Values estimated by a neural network for materials that may not exist (not simulated directly).

ZnxCd1−xSe (x = 0.1875)/MgSe1−xTex (x = 0.1875) interface grown on InAs0.9375P0.0625(001); ML-HSE06 + spin-orbit coupling (remark: this method failed a lab check); hole barrier from the first layer into the second 0.3 eV
Ga6Ge2BiSb3Pd24 (space group P-62m); ML-r²SCAN; shear modulus 38 GPa
Li4AlGa3Te8 (space group P-4); ML-r2SCAN+rVV10; shear modulus 14 GPa
UVC2 (space group R-3m); ML-GGA-PBEsol; phonon-limited resistivity at 300 K 53 μΩ cm